crystal	space group	functional	density [g cm⁻³]
BaGa7Si2IrPd	R-3m, #166	ML-r²SCAN	6.83
Y2NiZnC	P4/mmm, #123	ML-r²SCAN	5.72